{"formula": "Sr2PoBr2", "sg": "P-3m1", "xc": "ML-r2SCAN with spin–orbit coupling", "r2SCAN gap with the coupling [eV]": 2.37}